CaNiCu4 (Cmcm) by ML-r²SCAN → bandwidth of hyperbolic dispersion 0.000 eV
Ga3Rh4Mn (I4/mmm) by ML-r²SCAN → bandwidth of hyperbolic dispersion 0.000 eV
In4La2Sr3 (C2/m) by ML-r²SCAN → bandwidth of hyperbolic dispersion 0.000 eV
In3Ga11Sn4Ge2 (R-3m) by ML-r²SCAN → bandwidth of hyperbolic dispersion 0.000 eV
Zn3In5Sr2 (P-4m2) by ML-r²SCAN → bandwidth of hyperbolic dispersion 0.000 eV
PtBe2Ca2P (P-3m1) by ML-r²SCAN → bandwidth of hyperbolic dispersion 0.302 eV
Ni3Al3CeSr2 (Pmm2) by ML-r²SCAN → bandwidth of hyperbolic dispersion 0.000 eV
Zn3PdLa2Ge4 (P-4m2) by ML-r²SCAN → bandwidth of hyperbolic dispersion 0.000 eV
Bi2InAu4Se (I4/mmm) by ML-r2SCAN+rVV10 → bandwidth of hyperbolic dispersion 0.000 eV
Ta2Ti3Ge3 (P6_3/mcm) by ML-r²SCAN → bandwidth of hyperbolic dispersion 0.000 eV
As16Se3 (R-3m) by ML-r2SCAN+rVV10 → bandwidth of hyperbolic dispersion 0.000 eV
AuGa3TiTa2Zr (Cmmm) by ML-r²SCAN → bandwidth of hyperbolic dispersion 0.000 eV
germanium triphosphide (GeP3) (R-3m) by ML-r²SCAN → bandwidth of hyperbolic dispersion 0.000 eV
YbFePt2Rh (P4mm) by ML-r²SCAN → bandwidth of hyperbolic dispersion 0.000 eV
La3Zr4NbIn6 (C2/m) by ML-r²SCAN → bandwidth of hyperbolic dispersion 0.000 eV
PtAg13Mg12YLa3 (Cm) by ML-r²SCAN → bandwidth of hyperbolic dispersion 0.000 eV